Calculated results with some random noise added

Crystal & Space group & System & Method & Result \\
\hline
Al2O3 & C2/m & S hopping via vacancies, θ-phase, on O's site, paired with a vacancy of O, charge +2 & approximate r2SCAN & diffusion barrier (along [0 1 0]) 2.27 eV \\
CdTe & F-43m & diffusing H interstitials with charge +1, zinc-blende & approximate HSE06 & migration barrier (in all three dimensions) 0.59 eV \\